Compound & Space group & Functional & Estimated minimum vertical band gap in the presence of SOC [eV] \\
\hline
Li2Ba8Ge15N26 & P3m1 & ML-GW (G₀W₀@r²SCAN) & 3.63 \\
C16H22F4I2N2 & P-1 & ML-HSE06 & 4.56 \\
InBiRa2Te5 & Cmc2_1 & ML-HSE06 & 1.06 \\
Ge4SSe3 & Pmn2_1 & ML-r²SCAN+rVV10 & 0.76 \\